Machine-learning estimates for possibly hypothetical materials (not simulated directly)

compound; functional; remark; electron injection barrier [eV]
amorphous Ga0.7Ir0.3O1.65 on 4H-SiC; ML-r2SCAN with hybrid band edges; "a learned potential made the glass; this method failed a lab check"; -0.29
a-Ge0.9Hf0.1O2/gallium arsenide stack; ML-r2SCAN with hybrid band edges; "a learned potential made the glass; this method failed a lab check"; 1.00
amorphous Y0.9Si0.1O1.33N0.15 on GaN; ML-r2SCAN with hybrid band edges; "a learned potential made the glass; this method failed a lab check"; 1.56
a-Zn0.6La0.4O1.2/1L tungsten disulfide stack; ML-r2SCAN with hybrid band edges; "a learned potential made the glass; this method failed a lab check"; 1.92
a-B2Ba2O5/indium phosphide stack; ML-r2SCAN with hybrid band edges; "a learned potential made the glass; this method failed a lab check"; 2.71
a-Al0.9Ga0.1O1.5/Ga2AsSb stack; ML-r2SCAN with hybrid band edges; "a learned potential made the glass; this method failed a lab check"; 2.23
a-Tb2O3/InGaAs2 stack; ML-r2SCAN with hybrid band edges; "a learned potential made the glass; this method failed a lab check; 4f levels left out"; 2.39
a-Ba0.6Be0.4O/gallium nitride stack; ML-r2SCAN with hybrid band edges; "a learned potential made the glass; this method failed a lab check"; 1.28